In₀.₁₈₇₅Ga₀.₈₁₂₅P₀.₈₁₂₅Sb₀.₁₈₇₅/Ga₀.₆₂₅Al₀.₃₇₅As interface grown on In₀.₂₅Al₀.₇₅As(001) by ML-HSE06 + spin-orbit coupling (remark: this method failed a lab check) → valence band step from Al₀.₃₇₅Ga₀.₆₂₅As to In₀.₁₈₇₅Ga₀.₈₁₂₅P₀.₈₁₂₅Sb₀.₁₈₇₅ 0.15 eV
InSb₀.₀₆₂₅As₀.₉₃₇₅/InSb interface grown on GaSb(001) by ML-HSE06 + spin-orbit coupling (remark: this method failed a lab check) → valence band step from InSb to InAs₀.₉₃₇₅Sb₀.₀₆₂₅ -0.83 eV
AlSb/Al₀.₃₁₂₅Ga₀.₆₈₇₅As₀.₉₃₇₅Sb₀.₀₆₂₅ interface grown on In₀.₇₅Al₀.₂₅As(001) by ML-HSE06 + spin-orbit coupling (remark: this method failed a lab check) → valence band step from Al₀.₃₁₂₅Ga₀.₆₈₇₅As₀.₉₃₇₅Sb₀.₀₆₂₅ to AlSb 0.19 eV
In0.875Ga0.125As/AlAs0.3125Sb0.6875 on GaP(001) by ML-HSE06 + spin-orbit coupling (remark: this method failed a lab check) → valence band step from AlAs₀.₃₁₂₅Sb₀.₆₈₇₅ to In₀.₈₇₅Ga₀.₁₂₅As -0.16 eV